Estimates for ideal, clean interfaces

According to ML-r2SCAN+rVV10, cubic YPt3(110) on a hexagonal Ta2AlC(0001) substrate has a W_sep of 5.48 J/m2. According to ML-r2SCAN+rVV10, monoclinic NbTe2(20-1) on an orthorhombic Rb2S3(110) substrate (remark: this method failed a lab check: work of separation) has a W_sep of 0.3 J/m2. At the ML-r2SCAN+rVV10 level, P4/mmm CoPt(001) on P-3m1 Sc2C(0001) shows a W_sep of 3.96 J/m2. At the ML-r2SCAN+rVV10 level, tetragonal NbAs(001) on a rhombohedral BaGeF6(11-20) substrate (remark: this method failed a lab check: work of separation) shows a W_sep of 1.01 J/m2. At the ML-r2SCAN+rVV10 level, tetragonal TiAl(001) on a hexagonal InN(11-20) substrate (remark: this method failed a lab check: work of separation) shows a W_sep of 4.56 J/m2. According to ML-r2SCAN+rVV10, cubic VH2(111) on a cubic TbHg(111) substrate has a W_sep of 2.32 J/m2. At the ML-r2SCAN+rVV10 level, Fm-3m Pd(110) on P-421m BaTe3(100) (remark: this method failed a lab check: work of separation) shows a W_sep of 2.54 J/m2. According to ML-r2SCAN+rVV10, Im-3m Ta(110) on R-3m MgCN2(11-20) (remark: this method failed a lab check: work of separation) has a W_sep of 1.5 J/m2. At the ML-r2SCAN+rVV10 level, cementite-type Cr3C(010) on a tetragonal GeO2(110) substrate (remark: this method failed a lab check: work of separation) shows a W_sep of 3 J/m2. At the ML-r2SCAN+rVV10 level, hexagonal Mg(10-10) on a monoclinic SrAl4O7(110) substrate (remark: this method failed a lab check: work of separation) shows a W_sep of 1.32 J/m2. At the ML-r2SCAN+rVV10 level, t-ZrO2(001) on a tetragonal TlAlF4(001) substrate shows a W_sep of 0.35 J/m2. At the ML-r2SCAN+rVV10 level, body-centered cubic Nb(100) on a body-centered cubic W(110) substrate shows a W_sep of 4.92 J/m2. At the ML-r2SCAN+rVV10 level, Fm-3m GeTe(100) on I4/mmm Ca4Sb2O(001) shows a W_sep of 0.69 J/m2. According to ML-r2SCAN+rVV10, hexagonal Ti(0001) on a β-Co(111) substrate has a W_sep of 5.24 J/m2. At the ML-r2SCAN+rVV10 level, Fm-3m Au(100) on F-43m VFeSb(100) (remark: this method failed a lab check: work of separation) shows a W_sep of 2.67 J/m2. At the ML-r2SCAN+rVV10 level, the interface between Pd(111) and andalusite-type Al2SiO5(001) (remark: this method failed a lab check: a work of adhesion's change between two substrates) shows a W_sep of 1.02 J/m2. According to ML-r2SCAN+rVV10, tetragonal TaAs(103) on a tetragonal InBi(001) substrate has a W_sep of 0.66 J/m2. At the ML-r2SCAN+rVV10 level, Fd-3m TiW(100) [bcc (100)] on I4/mmm Na4OI2(001) (remark: this method failed a lab check: work of separation) shows a W_sep of 0.59 J/m2. According to ML-r2SCAN+rVV10, cubic YZn(100) on a CsCl-type TiRe(100) substrate has a W_sep of 4.11 J/m2. At the ML-r2SCAN+rVV10 level, cubic VN(100) on a hexagonal Co(10-11) substrate shows a W_sep of 2.9 J/m2. At the ML-r2SCAN+rVV10 level, tetragonal Ba2ZrO4(001) on a tetragonal Cu2CdSiTe4(001) substrate shows a W_sep of 0.76 J/m2. According to ML-r2SCAN+rVV10, Fm-3m LuS(100) on Fm-3m Rh(100) has a W_sep of 3.46 J/m2. According to ML-r2SCAN+rVV10, hexagonal Ru(10-11) on a tetragonal Fe2B(101) substrate has a W_sep of 4.93 J/m2. According to ML-r2SCAN+rVV10, hexagonal Hf3Al3C5(0001) on a trigonal Ti6O(0001) substrate has a W_sep of 3.31 J/m2.